# Properties predicted by machine learning for materials that may not exist (not first-principles results)

Compound & Functional & Remark & Work of separation [J m⁻²] \\
\hline
cubic ZrN(100)/cubic MgAl$_2$O$_4$(100) interface & ML-r²SCAN+rVV10 & this method failed a lab check & 2.18 \\
P6/mmm TaB2(10-12) on I-42m Cu2CdGeTe4(110) & ML-r²SCAN+rVV10 & this method failed a lab check & 2.21 \\
orthorhombic Rb$_2$P$_3$(001)/tetragonal Ga$_2$Te$_5$(100) interface, fit 3 & ML-r²SCAN+rVV10 & this method failed a lab check & 0.39 \\
cubic Rb$_2$S(110)/monoclinic BiVO$_4$(010) interface & ML-r²SCAN+rVV10 & this method failed a lab check & 0.75 \\
3C-Ag(100)/rhombohedral MgAl$_2$Se$_4$(0001) interface & ML-r²SCAN+rVV10 & this method failed a lab check & 0.46 \\
cubic SrF$_2$(110)/rhombohedral LaAlO$_3$(10-14) interface & ML-r²SCAN+rVV10 & this method failed a lab check & 0.97 \\
matlockite-type NdOCl(001)/PuBr3-type DyCl$_3$(001) interface & ML-r²SCAN+rVV10 & this method failed a lab check & 0.31 \\
Fm-3m LiCl(100) on F-43m ZnSe(110) & ML-r²SCAN+rVV10 & this method failed a lab check & 0.21 \\
body-centered cubic Nb(110)/tetragonal ZnCN$_2$(110) interface & ML-r²SCAN+rVV10 & this method failed a lab check & 1.84 \\
Fe2P-type Pd$_2$Si(11-21)/cubic BaZrO$_3$(100) interface & ML-r²SCAN+rVV10 & this method failed a lab check & 1.31 \\
tetragonal AlInAs$_2$(100) [zincblende (110)]/cubic SiGe(110) interface & ML-r²SCAN+rVV10 & this method failed a lab check & 2.21 \\
P63/mmc K3Bi(10-10) on Fd-3m Si(100) & ML-r²SCAN+rVV10 & this method failed a lab check & 1.03 \\
hexagonal MoSe$_2$(0001)/rhombohedral B$_{13}$C$_2$(0001) interface & ML-r²SCAN+rVV10 & this method failed a lab check & 0.78 \\
Fm-3m Ag(111) on I41/amd Zr9S2(110) & ML-r²SCAN+rVV10 & this method failed a lab check & 2.72 \\
P-4m2 AlInAs2(001) [zincblende (100)] on I4/mmm CaO2(001) & ML-r²SCAN+rVV10 & this method failed a lab check & 0.83 \\
InSe(0001) (P-6m2)/rhombohedral Ge$_4$As$_2$Te$_7$(0001) interface & ML-r²SCAN+rVV10 & this method failed a lab check & 0.24 \\